Rough figures, taken from calculations and perturbed at random

crystal; symmetry; system; theory; remark; result
wurtzite GaN; -; O at a site normally held by N adjacent to O occupying one N site; approximate HSE06; -; energy released by the reaction O_N(+1) + O_N(+1) + 2 e⁻ → O_N–O_N(0) -0.14 eV
Ge; -; interstitially diffusing Sn [+2], diamond-cubic; approximate r2SCAN; -; migration barrier (in all three dimensions) 1.74 eV
4H-SiC; -; C on Si's site next to Ge on Si's site; approximate HSE06; -; binding energy in the neutral charge state 0.33 eV
HfSiO4; I41/amd; B on Si's site next to Si on Hf's site; approximate HSE06; -; binding energy (positive if they attract) (B_Si(-1) + Si_Hf(-1) → B_Si–Si_Hf(-2)) 0.56 eV
zinc-blende GaP; F-43m; single S atom replacing P paired with the Zn-on-Ga substitution at nearest-neighbour distance; approximate HSE06; -; binding energy (Fermi level at the valence band's top) 0.69 eV
monoclinic HfO2; -; Al-on-Hf substitution next to an interstitial F atom; approximate HSE06; "Al_Hf–F_i(0) can rearrange into a lower defect; Al_Hf–F_i can rearrange into a lower defect; the host may rearrange around F_i(0); F_i can rearrange into a lower defect"; stabilization energy of the pair in Al_Hf(0) + F_i(0) → Al_Hf–F_i(0) 1.64 eV
low quartz (SiO2); -; S on O's site next to a vacancy of O; approximate HSE06; -; binding energy (positive if they attract) (S_O(0) + v_O(-1) → S_O–v_O(-1)) 1.1 eV
BeO; P63mc; He migration by the interstitial mechanism, wurtzite, charge 0; approximate r2SCAN; -; kinetic barrier to long-range diffusion (along [0 0 1]) 2.22 eV
2H-WSe2; -; P on Se's site next to Ta on W's site; approximate HSE06; -; binding energy for P_Se(-1) + Ta_W(-1) → P_Se–Ta_W(-2) -0.82 eV
HfZrO4; Pc; 1NN complex of the O vacancy with the V_O defect, an ordered alloy; approximate HSE06; -; binding energy (positive if they attract) (v_O(0) + v_O(+1) → v_O–v_O(+1)) -0.1 eV
BAs; F-43m; Zr_B–V_B pair in charge state -2, zinc-blende; approximate r2SCAN; -; migration barrier (in all three dimensions) 3 eV
alpha-Al2O3; -; F on O's site next to N on O's site; approximate HSE06; -; binding energy (positive if they attract) (F_O(-1) + N_O(-1) → F_O–N_O(-2)) -0.38 eV
β-Ga2O3; C2/m; Al on Ga's site next to Al on Ga's site; approximate HSE06; -; equilibrium binding energy at the host's own trapped hole's level 0.07 eV
zinc-blende GaAs; F-43m; arsenic replacing a gallium atom next to carbon in place of one arsenic atom; approximate HSE06; -; ε(+1/0) − E_V 0.79 eV
rock-salt MgO; -; Sc substituting for Mg in the first coordination shell of one Ga atom in place of a host Mg atom; approximate HSE06; -; binding energy with pair and constituents neutral 1.82 eV
TiO2; I41/amd; Zn on interstitial sites in the +2 charge state, anatase; approximate r2SCAN; -; kinetic barrier to long-range diffusion (in all three dimensions) 1.03 eV
zircon (ZrSiO4); -; complex of substitutional F on the O sublattice and N in place of one O atom; approximate HSE06; -; +1/0 thermodynamic level below the CBM 4.52 eV
bulk 2H-MoS2; -; single P atom replacing S and a single Mo vacancy side by side; approximate HSE06; "P_S–v_Mo(-1) can rearrange into a lower defect; P_S–v_Mo can rearrange into a lower defect"; binding energy (positive if they attract) (P_S(-1) + v_Mo(0) → P_S–v_Mo(-1)) 1.44 eV
C; Fd-3m; first-neighbour pair formed by the O-on-C substitution and substitutional Be on the C site; approximate HSE06; -; association energy for Be_C(0) + O_C(+1) → Be_C–O_C(+1) 5 eV
diamond cubic Si; Fd-3m; S-on-Si substitution as a nearest neighbour of In at a site normally held by Si; approximate HSE06; -; stabilization energy of the pair in In_Si(-1) + S_Si(+1) → In_Si–S_Si(0) 1.36 eV
Cu; Fm-3m; vacancy-assisted Ag on Cu sites (with V_Cu), fcc; approximate r2SCAN; -; hopping barrier for long-range diffusion (in all three dimensions) 0.63 eV
bixbyite Sc2O3; -; Al_Sc substitution paired with substitutional zirconium on the scandium sublattice; approximate HSE06; -; pair binding energy for a Fermi level at mid-gap 0.07 eV
bixbyite Y2O3; -; Ge_int [0]; approximate HSE06; -; kinetic barrier to long-range diffusion (in all three dimensions) 0.68 eV
InGaZnO4; P2/m; nearest-neighbor pair of a F_i interstitial and Mg on the Zn site, an ordered alloy; approximate HSE06; "Mg_Zn–F_i(+1) can rearrange into a lower defect; Mg_Zn–F_i can rearrange into a lower defect; the host may rearrange around Mg_Zn–F_i(+1)"; transition level above valence band (+1/0) 0.36 eV